Estimated by a model fitted to DFT

According to ML-predicted DFT-HSE06, the La_Zr–W_Zr center in monoclinic ordered Hf0.5Zr0.5O2 [Pc, no. 7] (an ordered alloy) has a binding energy (positive if they attract) (La_Zr(-1) + W_Zr(-4) → La_Zr–W_Zr(-5)) of -0.12 eV. According to surrogate DFT-HSE06, the Si_N–Mn_i center in zinc-blende boron nitride (remark: shallow levels aren't counted) has a transition level below conduction band (+1/0) of 2.26 eV. At the surrogate DFT-HSE06 level, the Ca_Al–Co_i center in alpha-aluminum(III) oxide shows a binding energy (positive if they attract) (between neutral defects) of 6.45 eV. At the ML-estimated DFT-HSE06 level, the Be_Ga–Zr_Ga center in gallium mononitride shows a binding energy (positive if they attract) (Fermi level at mid-gap) of 0.6 eV. According to ML-estimated DFT-HSE06, Cu on In's site next to Ge on In's site in bixbyite In2O3 [Ia-3] has a binding energy (positive if they attract) (Fermi level at the host's own trapped hole's level) of -0.13 eV. At the ML-estimated DFT-HSE06 level, Al on Ga's site next to O on As's site in zinc-blende GaAs [F-43m] shows a binding energy (positive if they attract) (Al_Ga(0) + O_As(+1) → Al_Ga–O_As(+1)) of 0.4 eV. According to ML-estimated DFT-HSE06, the Te_N–Y_Al center in aluminium nitride has a binding energy (positive if they attract) (Fermi level at the valence band's top) of 0.72 eV. According to ML-estimated DFT-HSE06, the Ti_Zn–Mn_i center in zinc-blende ZnS has a binding energy (positive if they attract) (Fermi level at the conduction band's bottom) of 0.67 eV. At the surrogate DFT-HSE06 level, the Ca_Zr–Se_O center in monoclinic zirconium(IV) oxide [P2_1/c, no. 14] (remark: shallow levels aren't counted) shows a transition level above valence band (0/-2) of 2.28 eV. At the surrogate DFT-HSE06 level, the S_C–Na_i center in cubic carbon [Fd-3m, no. 227] shows a binding energy (positive if they attract) (Fermi level at the conduction band's bottom) of 3.01 eV. At the ML-predicted DFT-HSE06 level, the B_Si–V_Si center in alpha-quartz silicon(IV) oxide (remark: shallow levels aren't counted) shows a transition level above valence band (-4/-5) of 6.28 eV. At the ML-predicted DFT-HSE06 level, the Ge_Sn–H_i center in cassiterite (tin(IV) oxide) shows a binding energy (positive if they attract) (Fermi level at mid-gap) of 0.21 eV.